A fitted model's guesses (not calculations):

Calculations on F_O in CaWO4 (calcium tungsten oxide) [#88] (defect formation energy minimized over growth conditions) with ML-r²SCAN with HSE06 band edges (remark: further charges may be stable) yield a formation energy with Fermi level in mid gap of 0.44 eV.